# A fitted model's guesses (not calculations)

| Compound | Space group | System | Theory | Remark | E(+/0) - E_VBM [eV] |
|---|---|---|---|---|---|
| Ag2CdSnSe3S | Cm | In on Cd's site | ML-DD-RSH-CAM | further charges may be stable | 1.09 |
| Be4MgTe5 | R3m | Te on Be's site | ML-r²SCAN+rVV10 with HSE06 band edges | further charges may be stable | 0.46 |
| monoclinic Eu(OH)2Cl | P2_1/m | F at the O position (F_O) | ML-r²SCAN with HSE06 band edges | further charges may be stable | 2.46 |
| triclinic ordered Zr0.25Ti0.75O2 | P-1 | Cl at the O position (Cl_O) | ML-HSE | further charges may be stable | 3.45 |
| orthorhombic AcLuO3 | Pnma | Lu self-interstitial (Lu_i) | ML-HSE | further charges may be stable | 5.26 |
| monoclinic Sr2TaN3 | C2/c | Sr self-interstitial (Sr_i) | ML-HSE | further charges may be stable | 2.75 |
| rhombohedral CsLaTe2 | R-3m | Zr at the La position (Zr_La) | ML-HSE | further charges may be stable | 1.65 |
| Sr3Al2O6 | C2/c | Ag on O's site | ML-HSE | further charges may be stable | 3.29 |
| hexagonal BaZn(BO3)F | P-6 | S at the F position (S_F) | ML-r²SCAN with HSE06 band edges | further charges may be stable | 1.84 |
| orthorhombic CsNb4Br11 | Pmma | Se at the Br position (Se_Br) | ML-r²SCAN+rVV10 with HSE06 band edges | further charges may be stable | 0.10 |
| Mg3ZnS4 | P-43m | Co on Zn's site | ML-r²SCAN with HSE06 band edges | further charges may be stable | 0.64 |
| MnHo4Si5O17 | P21/m | La on Mn's site | ML-r²SCAN with HSE06 band edges | further charges may be stable; 4f levels left out | 4.65 |
| tetragonal Sr3Ga2O6 | I4/mmm | Si at the Ga position (Si_Ga) | ML-HSE | further charges may be stable | 2.84 |
| monoclinic Sr2Zn2As3 | C2/m | O at the As position (O_As) | ML-HSE | further charges may be stable | 0.38 |
| monoclinic ZnAlGeN3 | Cc | vacant N site (Va_N) | ML-r²SCAN with HSE06 band edges | further charges may be stable | 3.27 |
| orthorhombic AlC3N5 | P2_12_12_1 | antisite C on the Al sublattice (C_Al) | ML-r²SCAN with HSE06 band edges | further charges may be stable | 1.91 |